## monoclinic Nb2Se(100)/zinc-blende AlSb(110) interface
ML-r2SCAN+rVV10 with HSE06 band edges results
remark: this method failed a lab check
electron barrier height: 1.0 eV